{"formula": "Fe2O3Ga", "sg": "P-3m1", "case": "(10-12) surface", "xc": "ML-r²SCAN", "adsorption energy E_ads of N at the r2SCAN level [eV]": 0.80}
{"formula": "ScBiSe₃ (101̄4)", "sg": "R3m", "xc": "ML-r2SCAN+rVV10", "E_surf [J/m²]": 0.59}
{"formula": "Ga₃Mn₈IrO₁₈ (001)", "sg": "P2₁/m", "xc": "ML-r²SCAN", "ionisation energy [eV]": 5.19}
{"formula": "Y₅Sn₃ on top of GaP(110)", "xc": "ML-r2SCAN with HSE06 band edges", "remark": "this method failed a lab check", "Schottky barrier to the conduction band [eV]": 1.07}